Machine-learning estimates, not calculations

Formula  Method  Remark  Result
Fm-3m Cu(110) on Pnma SrRuO3(010)  ML-predicted r2SCAN+rVV10  -  work of separation (WoS) 2.33 J m-2
LaNi2(100) (Fd-3m) deposited on YZn(100) (Pm-3m)  ML-predicted r2SCAN+rVV10  -  work of separation (WoS) 2.83 J m-2
Hf(0001) on Hf-terminated orthorhombic perovskite-structured SrHfO3(101)  ML-predicted r2SCAN+rVV10  this method failed a lab check: a work of adhesion's change between two substrates  interfacial cleavage energy 1.98 J m-2
Hf(0001) (P63/mmc) deposited on SrIn2O4(100) (Pnma)  ML-predicted r2SCAN+rVV10  this method failed a lab check: work of separation  work of separation (WoS) 4.51 J m-2
GdScO3(100) (Pnma) deposited on MgS(100) (Fm-3m)  ML-predicted r2SCAN+rVV10  -  work of separation (WoS) 0.82 J m-2
Fm-3m Pd(111) on R-3m PtTe(0001)  ML-predicted r2SCAN+rVV10  -  work of separation (WoS) 1.99 J m-2
BiF3(101) (Pnma) deposited on YF3(101) (Pnma)  ML-predicted r2SCAN+rVV10  -  work of separation (WoS) 1.29 J m-2
P21/m ZrTe3(10-1) on F-43m CdTe(110)  ML-predicted r2SCAN+rVV10  this method failed a lab check: work of separation  work of separation (WoS) 0.33 J m-2
Fd-3m YIr2(110) on Fm-3m Cs2TeCl6(110)  ML-predicted r2SCAN+rVV10  this method failed a lab check: work of separation  work of separation (WoS) 1.42 J m-2
CaO(100) (Fm-3m) deposited on B6O(01-12) (R-3m)  ML-predicted r2SCAN+rVV10  -  work of separation (WoS) 1.08 J m-2
TiSi2(021) (Cmcm) deposited on Na(110) (Im-3m)  ML-predicted r2SCAN+rVV10  -  work of separation (WoS) 1.37 J m-2
GaAs(100) (F-43m) deposited on Ba2OTe(001) (P4/nmm)  ML-predicted r2SCAN+rVV10  -  work of separation (WoS) 0.51 J m-2
VB(010) (Cmcm) deposited on TiSi(110) (Pnma)  ML-predicted r2SCAN+rVV10  -  work of separation (WoS) 4.01 J m-2
WC(10-10) (P-6m2) deposited on GaSb(100) (F-43m)  ML-predicted r2SCAN+rVV10  this method failed a lab check: work of separation  work of separation (WoS) 1.71 J m-2
Pm-3m TiIr3(110) on R-3m SmSI(0001)  ML-predicted r2SCAN+rVV10  this method failed a lab check: work of separation  work of separation (WoS) 0.9 J m-2
WN(0001) (P-6m2) deposited on RbYS2(0001) (R-3m)  ML-predicted r2SCAN+rVV10  this method failed a lab check: work of separation  work of separation (WoS) 0.82 J m-2
TaB2(10-12) (P6/mmm) deposited on RbLuO2(10-14) (R-3m)  ML-predicted r2SCAN+rVV10  this method failed a lab check: work of separation  work of separation (WoS) 1.19 J m-2
YAlO3(100) (Pnma) deposited on Gd2O3(110) (Ia-3)  ML-predicted r2SCAN+rVV10  -  work of separation (WoS) 1.95 J m-2
Hf(0001) on Mg-terminated aluminium diboride-structured MgB2(0001)  ML-predicted r2SCAN+rVV10  this method has passed no lab check, and failed one on pairs that react  interfacial cleavage energy 2.7 J m-2
Sn(100) on Sr-ended SrHfO3(010) (orthorhombic perovskite structure)  ML-predicted r2SCAN+rVV10  this method failed a lab check: a work of adhesion's change between two substrates  interfacial cleavage energy 0.71 J m-2
MgAg(100) (Pm-3m) deposited on LaOCl(001) (P4/nmm)  ML-predicted r2SCAN+rVV10  this method failed a lab check: work of separation  work of separation (WoS) 0.33 J m-2
TaTe4(100) (P4/mcc) deposited on TiRe(110) (Pm-3m)  ML-predicted r2SCAN+rVV10  -  work of separation (WoS) 2.3 J m-2
TaRu(101) (P4/mmm) deposited on CoAl(100) (Pm-3m)  ML-predicted r2SCAN+rVV10  -  work of separation (WoS) 5.51 J m-2
Ag2F(10-10) (P-3m1) deposited on Ge(111) (Fd-3m)  ML-predicted r2SCAN+rVV10  this method failed a lab check: work of separation  work of separation (WoS) 1.65 J m-2